Estimated by a model fitted to DFT

* rutile GeO2 (space group P42/mnm), Mg on Ge's site next to Zr on Ge's site: ML-predicted HSE06 hybrid DFT (remark: shallow levels aren't counted) transition level above valence band (0/-1) 0.93 eV
* monoclinic HfO2 (space group P21/c, No. 14), boron–titanium complex (B(Hf)–Ti(Hf)): surrogate HSE06 hybrid DFT binding energy (positive if they attract) (Fermi level at the conduction band's bottom) -0.5 eV
* α-quartz SiO2, copper–potassium complex (Cu(i)–K(i)): ML-HSE06 hybrid DFT (remark: shallow levels aren't counted) transition level above valence band (+3/+2) 0.94 eV
* bixbyite Y2O3, calcium–copper complex (Ca(Y)–Cu(i)): surrogate HSE06 hybrid DFT (remark: shallow levels aren't counted) transition level above valence band (0/-2) 5.11 eV
* 2H-WSe2 (space group P63/mmc, No. 194), calcium–iron complex (Ca(W)–Fe(W)): estimated HSE06 hybrid DFT (remark: shallow levels aren't counted) transition level above valence band (0/-1) 0.49 eV
* rhombohedral AlLaO3, yttrium–zinc complex (Y(La)–Zn(Al)): ML-predicted HSE06 hybrid DFT binding energy (positive if they attract) (Y_La(0) + Zn_Al(+1) → Y_La–Zn_Al(+1)) 0.13 eV
* HfSiO4 (space group I41/amd), Ta on Si's site next to W on Hf's site: surrogate HSE06 hybrid DFT binding energy (positive if they attract) (Ta_Si(+1) + W_Hf(0) → Ta_Si–W_Hf(+1)) 0.5 eV
* C-type Sc2O3, silicon–lithium complex (Si(O)–Li(i)): surrogate HSE06 hybrid DFT binding energy (positive if they attract) (Si_O(+2) + Li_i(+1) → Si_O–Li_i(+3)) -0.04 eV
* wurtzite GaN, germanium–gallium complex (Ge(Ga)–Ga(i)): ML-HSE06 hybrid DFT binding energy (positive if they attract) (Ge_Ga(+1) + Ga_i(+3) → Ge_Ga–Ga_i(+4)) -1.53 eV
* ordered Hf0.5Zr0.5O2 (space group Pc, No. 7), magnesium–silicon complex (Mg(Hf)–Si(Zr)), an ordered alloy: surrogate HSE06 hybrid DFT binding energy (positive if they attract) (Mg_Hf(0) + Si_Zr(0) → Mg_Hf–Si_Zr(0)) 1.3 eV
* c-BN, fluorine–nickel complex (F(N)–Ni(i)): estimated HSE06 hybrid DFT binding energy (positive if they attract) (F_N(-1) + Ni_i(-1) → F_N–Ni_i(-2)) 2.84 eV
* cubic ZnTe, oxygen–copper complex (O(Te)–Cu(i)): estimated HSE06 hybrid DFT binding energy (positive if they attract) (O_Te(0) + Cu_i(-1) → O_Te–Cu_i(-1)) 0.44 eV